Surrogate-model predictions

{"compound": "film of Ti6Ge5(110) on In(001)", "method": "ML-predicted r2SCAN+rVV10", "interface separation energy [J/m²]": 2}
{"compound": "C2/m Nb2Se(001) on Pm-3n W(100)", "method": "ML-predicted r2SCAN+rVV10", "interface separation energy [J/m²]": 2.8}
{"compound": "film of LiOH(001) on MgGeP2(001)", "method": "ML-predicted r2SCAN+rVV10", "interface separation energy [J/m²]": 0.2}
{"compound": "film of Mo3Si(110) on Ni3Sn4(20-1)", "method": "ML-predicted r2SCAN+rVV10", "interface separation energy [J/m²]": 3.7}